These calculated values have been blurred a little, so none is exact

monoclinic HfO2 in P21/c, S on O's site next to W on Hf's site by approximate HSE06 (remark: a level of S_O–W_Hf may be missing) → thermodynamic charge transition level (+1/0) from the valence band 2.66 eV